Crystal  Symmetry  Theory  Energy of cohesion [eV per atom]
AsZr26O54  Fm-3m, No. 225  ML-r2SCAN  7.30
SrCu3O3  Immm  ML-r2SCAN  4.41
TiIr5P  P4/mmm, No. 123  ML-r2SCAN  6.89
AgSn2Sb  R-3m, No. 166  ML-r2SCAN+rVV10  3.13
LaPt4Al8  C2/c  ML-r2SCAN  5.29
Sc2Sn4Sb6O19  I4/mmm, No. 139  ML-r2SCAN+rVV10  4.94
MgRu3B2  P6422, No. 181  ML-r2SCAN  5.72
CsBaCaYTe4  P-1  ML-r2SCAN+rVV10  4.23
ordered Na1.5Li1.5AsN2  I-42d, No. 122  ML-r2SCAN  3.13
Sr2Ga11Ir2Ru2  P-3m1  ML-r2SCAN  4.11
PuSn2O6  P21/c, No. 14  ML-r2SCAN+rVV10  5.54
La5Co4  C2/m, No. 12  ML-r2SCAN  4.23
FrLa3Al2Si2In2  R-3m, No. 166  ML-r2SCAN+rVV10  4.16
InAsTe3  Cmc21  ML-r2SCAN  2.61
CaCr5Fe7  Imm2  ML-r2SCAN  3.81
CuAgAuGa  F-43m  ML-r2SCAN  3.30
Ba3Sr4IClBr12  P-6, No. 174  ML-r2SCAN  4.03
NaHgGaSb2  R3m, No. 160  ML-r2SCAN+rVV10  2.27
Ca5Al35Cu2Si3  R-3m, No. 166  ML-r2SCAN  3.67
Ti8MnCr3Pd6C6  P3m1, No. 156  ML-r2SCAN  5.64
Ca6PdIn3  Cm, No. 8  ML-r2SCAN  2.89
BaSrTmAl4AsSe8  R3, No. 146  ML-r2SCAN+rVV10  4.52
Ag3AlCl6  Pna21  ML-r2SCAN+rVV10  3.24
CaYGa10  Pmmm  ML-r2SCAN  3.17
ordered Cs1.5Rb0.5Te  P-4m2, No. 115  ML-r2SCAN+rVV10  2.56
ordered MgI0.5Br1.5  P-3m1, No. 164  ML-r2SCAN+rVV10  3.16
La7Os4C9  C2/m, No. 12  ML-r2SCAN  6.76
K2AgPdCl2F12  I4/mmm, No. 139  ML-r2SCAN  2.78
MgSc4Tb6O16  C2, No. 5  ML-r2SCAN  7.09
Na2TePb  F-43m, No. 216  ML-r2SCAN  2.43
KH2S3  P-1  ML-r2SCAN  2.87
Ba2Ca4Hf2TiGa15  Amm2, No. 38  ML-r2SCAN  3.52